Approximate values from a learned model for possibly hypothetical materials (not simulated directly)

crystal; symmetry; theory; n(0)
SrTiSiO5; No. 15; ML-r2SCAN shifted to the HSE06 gap; 1.96
Te3P14H20Se3; P-1; ML-r2SCAN+rVV10 shifted to the HSE06 gap; 2.36
Be4ZnSnTeSe6; No. 8; ML-r2SCAN+rVV10 shifted to the HSE06 gap; 2.65
Li3CuH4; Pmn21; ML-r2SCAN shifted to the HSE06 gap; 2.06
Ba2CdAl6O12; No. 12; ML-r2SCAN shifted to the HSE06 gap; 1.70
MgZn(CN2)2; No. 12; ML-r2SCAN shifted to the HSE06 gap; 1.98
NaAu2F11; No. 140; ML-r2SCAN shifted to the HSE06 gap; 1.69
Sc3Al6Cr3Si2S22; C2; ML-r2SCAN shifted to the HSE06 gap; 2.50
C5H5AgO4; No. 15; ML-r2SCAN+rVV10 shifted to the HSE06 gap; 1.71
CsHfReN4; P21/m; ML-r2SCAN shifted to the HSE06 gap; 2.32
NaSrCoH6; F-43m; ML-r2SCAN shifted to the HSE06 gap; 1.79
Fr5Cs3H8; P1; ML-r2SCAN+rVV10 shifted to the HSE06 gap; 1.77
TlLaO3; No. 14; ML-r2SCAN+U shifted to the HSE06 gap; 2.22
K2(HF2)F; No. 71; ML-r2SCAN+rVV10 shifted to the HSE06 gap; 1.370
Zn2MnTe3; No. 9; ML-r2SCAN+U shifted to the HSE06 gap; 2.64
double perovskite Ca2CoWO6; -; ML-r2SCAN+U shifted to the HSE06 gap; 2.16
TlInIBr5; No. 174; ML-r2SCAN+U+rVV10 shifted to the HSE06 gap; 2.07
MgSnP2O7; No. 2; ML-r2SCAN+U shifted to the HSE06 gap; 1.78
AgBTe2; No. 2; ML-r2SCAN+rVV10 shifted to the HSE06 gap; 2.89
CsKHfO3; No. 63; ML-r2SCAN shifted to the HSE06 gap; 1.76
Sc6Zn3Fe4O24; No. 2; ML-r2SCAN+U shifted to the HSE06 gap; 2.40
Li4H12CoO9; No. 9; ML-r2SCAN+U+rVV10 shifted to the HSE06 gap; 1.530
Zn2Te3O8; C2/c; ML-r2SCAN shifted to the HSE06 gap; 2.02
Sr4ZnO5; C2/m; ML-r2SCAN shifted to the HSE06 gap; 1.89